Surrogate-model predictions

Crystal; Symmetry; System; Theory; Migration barrier [eV]
WSe2; #194; La hopping between interstitial positions, bulk 2H, q=+3; ML-r2SCAN; 1.65
LiTaO3; R3c; Ru migration by the interstitial mechanism, rhombohedral, charge +3; ML-predicted r2SCAN; 2.34
HfO2; P21/c; B migration by the vacancy mechanism, monoclinic, on Hf's site, paired with a vacancy of Hf, charge -5; estimated r2SCAN; 2.35
LaAlO3; R-3c; vanadium migration by the interstitial mechanism, rhombohedral, charge +3; estimated r2SCAN; 1.75
TiN; -; N-vacancy-assisted migration of N-site Ni; ML-r2SCAN; 4.25
ZnTe; -; Pd hopping between interstitial positions, q=0; surrogate HSE06; 0.43
YF3; #62; As hopping between interstitial positions, orthorhombic, q=+3; ML-predicted r2SCAN; 1.63
GeO2; P42/mnm; S migration by the vacancy mechanism, rutile, on O's site, paired with a vacancy of O, charge +2; estimated r2SCAN; 2.46
Pt; -; He hopping between interstitial positions; ML-r2SCAN; 0.46
CdTe; -; Ge hopping between interstitial positions, q=+1; estimated HSE06; 0.64
Y2O3; #206; Ar hopping between interstitial positions, bixbyite, q=0; estimated HSE06; 1.35
YOF; R-3m; Cr migration by the interstitial mechanism, rhombohedral, charge +3; estimated r2SCAN; 2.2
GaP; F-43m; S migration by the interstitial mechanism, zinc-blende, charge -2; estimated r2SCAN; 1.15
Ag; -; Ag-vacancy-assisted migration of Ag-site Sn; ML-predicted r2SCAN; 0.64
AlN; -; As hopping between interstitial positions, q=+3; ML-predicted HSE06; 1.76
Cu2O; #224; Fe hopping between interstitial positions, cuprite, q=+2; estimated r2SCAN; 0.56
TiO2; P42/mnm; Ru migration by the interstitial mechanism, rutile, charge 0; ML-estimated HSE06; 1.57
SiC; #186; C-vacancy-assisted migration of C-site Co, 4H, q=+1; ML-predicted HSE06; 4.78
GaN; P63mc; S migration by the interstitial mechanism, wurtzite, charge +2; estimated r2SCAN; 1.27
ZrO2; #137; Zr-vacancy-assisted migration of Zr-site Cu, tetragonal, q=-6; estimated r2SCAN; 2.39
Au; Fm-3m; C migration by the vacancy mechanism, fcc, on Au's site, paired with a vacancy of Au; surrogate r2SCAN; 0.68
Sc2O3; #206; O-vacancy-assisted migration of O-site Se, bixbyite, q=0; estimated r2SCAN; 3.03
GaAs; -; Re hopping between interstitial positions, q=+3; ML-HSE06; 1.64
TaC; #225; C-vacancy-assisted migration of C-site I, rock-salt; estimated r2SCAN; 4.17
SnO2; #136; O-vacancy-assisted migration of O-site As, rutile, q=+1; surrogate HSE06; 2.53
C; #227; Si hopping between interstitial positions, diamond-cubic, q=+2; estimated HSE06; 2.09
ZnO; -; Ni hopping between interstitial positions, q=0; estimated r2SCAN; 0.7
HfSiO4; I41/amd; N migration by the interstitial mechanism, zircon-type, charge +1; ML-predicted r2SCAN; 1.83
ZrSiO4; #141; Ge hopping between interstitial positions, zircon-type, q=0; ML-predicted r2SCAN; 0.39
Al2O3; C2/m; As migration by the vacancy mechanism, θ-phase, on O's site, paired with a vacancy of O, charge -1; estimated HSE06; 4.23
BN; #216; B-vacancy-assisted migration of B-site Li, zinc-blende, q=-5; ML-r2SCAN; 3.11
Si; -; Re hopping between interstitial positions, q=+2; surrogate r2SCAN; 1.64